ML-r2SCAN predicts that AgPt3Ge2 (space group Pmc21) has a 400–700 nm absorption cross section per volume of a sphere in water in the small-particle limit of 15 μm²/μm³.
ML-r2SCAN gives Y2ScAl3 intermetallic (space group P4/mmm, #123) a 400–700 nm absorption cross section per volume of a sphere in water in the small-particle limit of 13 μm²/μm³.